Estimated by a model fitted to DFT

1. Nb<sub>4</sub>O<sub>5</sub>(201)/Co<sub>2</sub>MnSi(111): surrogate r²SCAN+rVV10 work of separation 2.91 J/m²
2. Zr(10-11)/FeB(110): surrogate r²SCAN+rVV10 work of separation 4.25 J/m²
3. BaSnO<sub>3</sub>(110)/BiOI(001): surrogate r²SCAN+rVV10 work of separation 0.34 J/m²
4. Ta<sub>2</sub>Se<sub>3</sub>(10-1)/cubic C(110): surrogate r²SCAN+rVV10 (remark: this method failed a lab check: work of separation) work of separation 1.25 J/m²
5. VH<sub>2</sub>(111)/CaPtO<sub>3</sub>(110): surrogate r²SCAN+rVV10 (remark: this method failed a lab check: work of separation) work of separation 3.22 J/m²
6. F-43m AlSb(111)A on P63mc CdS(0001)A: surrogate r²SCAN+rVV10 work of separation 1.23 J/m²
7. PdSb<sub>2</sub>(111)/PdCu<sub>3</sub>(111): surrogate r²SCAN+rVV10 work of separation 2.4 J/m²
8. Si(111)/LuN(100): surrogate r²SCAN+rVV10 work of separation 1.77 J/m²
9. Ta<sub>3</sub>N<sub>5</sub>(011) covered by Sb(0001): surrogate r²SCAN+rVV10 (remark: this method failed its lab check) work of separation 0.48 J/m²
10. Pm-3n Nb3Sn(110) on P63/mmc NiSb(10-10): surrogate r²SCAN+rVV10 work of separation 3.56 J/m²
11. CaMg<sub>2</sub>As<sub>2</sub>(10-11)/CuInS<sub>2</sub>(101): surrogate r²SCAN+rVV10 work of separation 0.68 J/m²
12. Pt(001) on ScB2(10−11) (aluminium diboride structure): surrogate r²SCAN+rVV10 (remark: this method has passed no lab check, and failed one on pairs that react) work of separation 4.6 J/m²
13. F-43m GaP(110) on P42/mnm NiF2(100): surrogate r²SCAN+rVV10 work of separation 0.41 J/m²
14. PtGe<sub>2</sub>(010)/SmRh(110): surrogate r²SCAN+rVV10 work of separation 2.52 J/m²
15. GaSb(110)/PbCl<sub>2</sub>(101): surrogate r²SCAN+rVV10 work of separation 0.56 J/m²
16. HfMo<sub>2</sub>(110)/Ta<sub>6</sub>S(10-1): surrogate r²SCAN+rVV10 work of separation 5.2 J/m²
17. GaP(110)/InSe(0001) (P6<sub>3</sub>/mmc): surrogate r²SCAN+rVV10 work of separation 0.19 J/m²
18. ScRh<sub>3</sub>(110)/Ti<sub>2</sub>InN(0001): surrogate r²SCAN+rVV10 work of separation 5.48 J/m²
19. R-3m Y2C(10-14) on P63/mmc NbSe2(0001): surrogate r²SCAN+rVV10 work of separation 2 J/m²
20. Pm-3m YAg(100) on P-3m1 Hf2N2S(0001): surrogate r²SCAN+rVV10 (remark: this method failed a lab check: work of separation) work of separation 2.49 J/m²
21. ZrSi<sub>2</sub>(010)/ZnSiO<sub>3</sub>(110): surrogate r²SCAN+rVV10 (remark: this method failed a lab check: work of separation) work of separation 1.96 J/m²
22. Ag<sub>3</sub>Sn(001)/VN(100): surrogate r²SCAN+rVV10 work of separation 1.09 J/m²
23. TiAl<sub>3</sub>(001)/TbMg(100): surrogate r²SCAN+rVV10 work of separation 2.95 J/m²
24. Fm-3m Co2MnGa(111) on Fm-3m MgO(100): surrogate r²SCAN+rVV10 (remark: this method failed a lab check: work of separation) work of separation 1.17 J/m²